Surrogate-model predictions

[estimated r2SCAN+rVV10] orthorhombic TaNi3(001)/hexagonal AuSn(0001) junction: ideal work of separation (W_sep) = 2.99 J/m^2
[estimated r2SCAN+rVV10] Pm-3n V3Si(110) on Fm-3m DyH2(111): ideal work of separation (W_sep) = 2.53 J/m^2
[estimated r2SCAN+rVV10] cubic Ba3SnO(111)/hexagonal Nb4AlC3(0001) junction: ideal work of separation (W_sep) = 2.09 J/m^2
[estimated r2SCAN+rVV10] cubic Pd3Sn(111)/NaCl-type erbium arsenide (100) junction: ideal work of separation (W_sep) = 1.83 J/m^2
[estimated r2SCAN+rVV10] α-W(110)/cubic potassium magnesium fluoride (100) junction (remark: this method failed a lab check: work of separation): ideal work of separation (W_sep) = 0.49 J/m^2
[estimated r2SCAN+rVV10] monoclinic Pt3Si(110)/orthorhombic germanium selenide (100) junction (remark: this method failed a lab check: work of separation): ideal work of separation (W_sep) = 1.34 J/m^2
[estimated r2SCAN+rVV10] tetragonal diiron boride (101)/cubic cobalt disilicide (111) junction: ideal work of separation (W_sep) = 3.86 J/m^2
[estimated r2SCAN+rVV10] C2/m TaAs2(20-1) on Fm-3m Co2MnGa(110): ideal work of separation (W_sep) = 2.73 J/m^2
[estimated r2SCAN+rVV10] Ce(111) on B-ended MoB2(0001) (rhombohedral MoB2 structure) (remark: this method has passed no lab check, and failed one on pairs that react): separation work = 4.16 J/m^2
[estimated r2SCAN+rVV10] AgMg(110) bonded to hafnium oxide (100) (polar orthorhombic hafnia structure) (remark: this method failed a lab check: a work of adhesion's change between two substrates): separation work = 1.02 J/m^2
[estimated r2SCAN+rVV10] MAX-phase Ti2AlN(0001)/tetragonal bismuth oxychloride (001) junction (remark: this method failed a lab check: work of separation): ideal work of separation (W_sep) = 1.79 J/m^2
[estimated r2SCAN+rVV10] Fm-3m Al(100) on R-3m SnSb2Te4(0001) (remark: this method failed a lab check: work of separation): ideal work of separation (W_sep) = 0.53 J/m^2
[estimated r2SCAN+rVV10] C15 YRh2(110)/monoclinic tantalum pentoxide (100) junction (remark: this method failed a lab check: work of separation): ideal work of separation (W_sep) = 2.07 J/m^2
[estimated r2SCAN+rVV10] brownmillerite barium indate (100)/tetragonal strontium orthotitanate (001) junction: ideal work of separation (W_sep) = 1.45 J/m^2
[estimated r2SCAN+rVV10] titanium dioxide (112) (I4_1/amd)/tetragonal lanthanum copper oxysulfide (001) junction: ideal work of separation (W_sep) = 0.8 J/m^2
[estimated r2SCAN+rVV10] P63/mmc Nb2AlC(0001) on Pnma CsPbBr3(010) (remark: this method failed a lab check: work of separation): ideal work of separation (W_sep) = 1.99 J/m^2
[estimated r2SCAN+rVV10] R-3m CuInO2(11-20) on Pm-3m CsCl(100): ideal work of separation (W_sep) = 0.57 J/m^2
[estimated r2SCAN+rVV10] C2/m NbAs2(001) on F-43m GaAs(110) (remark: this method failed a lab check: work of separation): ideal work of separation (W_sep) = 1.72 J/m^2
[estimated r2SCAN+rVV10] bcc lithium(111)/hexagonal boron nitride (0001) junction (remark: this method failed a lab check: work of separation): ideal work of separation (W_sep) = 0.26 J/m^2
[estimated r2SCAN+rVV10] Cu3Au-type PaIr3(100)/rock-salt potassium hydride (100) junction (remark: this method failed a lab check: work of separation): ideal work of separation (W_sep) = 1.9 J/m^2
[estimated r2SCAN+rVV10] tetragonal ditantalum silicide (112)/monoclinic titanium trisulfide (001) junction (remark: this method failed a lab check: work of separation): ideal work of separation (W_sep) = 3.34 J/m^2
[estimated r2SCAN+rVV10] Ca(001) on O-ended PdCoO2(0001) (delafossite structure) (remark: this method has passed no lab check, and failed one on pairs that react): separation work = 4.91 J/m^2
[estimated r2SCAN+rVV10] NaTl-type LiGa(110)/tetragonal lanthanum oxyfluoride (001) junction (remark: this method failed a lab check: work of separation): ideal work of separation (W_sep) = 0.93 J/m^2
[estimated r2SCAN+rVV10] Pnnm FeP2(001) on R-3 CaMgC2O6(10-11): ideal work of separation (W_sep) = 0.79 J/m^2
[estimated r2SCAN+rVV10] silver(111) bonded to Sr-terminated strontium molybdate(IV) (001) (cubic perovskite structure) (remark: this method has passed no lab check, and failed one on pairs that react): separation work = 1.06 J/m^2
[estimated r2SCAN+rVV10] hexagonal magnesium boron nitride (10-10)/cubic boron nitride (110) junction: ideal work of separation (W_sep) = 1.24 J/m^2
[estimated r2SCAN+rVV10] Cu3Au(111) bonded to Sn-terminated titanium tin carbide (0001) (211 MAX structure) (remark: this method has passed no lab check, and failed one on pairs that react): separation work = 2.38 J/m^2
[estimated r2SCAN+rVV10] gold(001) bonded to gallium oxide (11−20) (corundum structure) (remark: this method failed a lab check: a work of adhesion's change between two substrates): separation work = 0.88 J/m^2
[estimated r2SCAN+rVV10] bcc niobium(110)/rhombohedral NaInS2(10-11) junction (remark: this method failed a lab check: work of separation): ideal work of separation (W_sep) = 2.31 J/m^2
[estimated r2SCAN+rVV10] α-Pt2Si(112)/hexagonal beryllium(0001) junction: ideal work of separation (W_sep) = 3.23 J/m^2
[estimated r2SCAN+rVV10] cubic ruthenium aluminide (110)/tetragonal copper indium diselenide (110) junction (remark: this method failed a lab check: work of separation): ideal work of separation (W_sep) = 1.9 J/m^2
[estimated r2SCAN+rVV10] silica(100) (P4_12_12)/cubic copper(I) bromide (110) junction: ideal work of separation (W_sep) = 1.23 J/m^2